Surrogate-model predictions

ML-predicted r²SCAN+rVV10 run on dimolybdenum nitride (001)/niobium digermanide (0001) finished: work of separation = 3.47 J/m²